Surrogate-model predictions:

Ca3Ni2Ga4 (C2/m) was studied in ML-r²SCAN, where its interband ε2 (5 eV) equals 5.26.

LuSnAl (Pnma, orthorhombic) was studied in ML-r²SCAN, where its reflectance (633 nm) equals 56.9 %.

Within ML-r²SCAN, Gd3Zn5Ga5 (P4mm, tetragonal) is found to have a permittivity at 633 nm (ε2) of 25.1.

PbTa7O19 (P-6c2, hexagonal) was studied in ML-r²SCAN, where its density equals 8.41 g/cm³.

Within ML-r²SCAN, SrCaTi2O6 (Pmc21) is found to have a largest longitudinal d of 50.1 pC/N.

Within ML-HSE06, Bi3InSn3O12 (P-1) is found to have a predicted least direct gap of 3.95 eV.

Within ML-r2SCAN shifted to the HSE06 gap, SrCa2B2O6 (P-3, trigonal) is found to have a birefringence at 589 nm of 0.064.

Within ML-r2SCAN+rVV10, MgZnSeO (R3m, rhombohedral) (absolute temperature 300 K) is found to have a lattice thermal conductivity in 100 nm grains of 9.7 W/(m K).